{"compound": "BaZrO3/Sr0.5Pb0.5ZrO3 interface, pseudomorphic on BaZrO3(001)", "method": "an ML model of a dielectric-dependent hybrid + spin-orbit coupling", "remark": "this method failed a lab check", "hole barrier from the first layer into the second [eV]": -0.93}